Machine-learning estimates, not calculations

Compound & Method & Remark & W$_{sep}$ [J/m^2] \\
\hline
Fd$\bar{3}$m NdPt$_2$(110) on I$\bar{4}$ Zr$_3$Te(110) & estimated r2SCAN+rVV10 & - & 4.16 \\
F$\bar{4}$3m aluminum antimonide (111)A on F$\bar{4}$3m cadmium selenide (111)A & estimated r2SCAN+rVV10 & - & 0.99 \\
P6/mmm hafnium diboride (0001) on P4$_2$/mnm zinc fluoride (101) & estimated r2SCAN+rVV10 & this method failed a lab check: work of separation & 2.9 \\
I4/mmm NbPd3(001) on Fm-3m NdN(100) & estimated r2SCAN+rVV10 & this method failed a lab check: work of separation & 2.52 \\